ML estimates

At the ML-r2SCAN+rVV10 level, Ge6TeSe5 in No. 12 shows a volume-normalised absorption cross-section of a small spherical particle in water over 700–1350 nm of 1.5 μm²/μm³.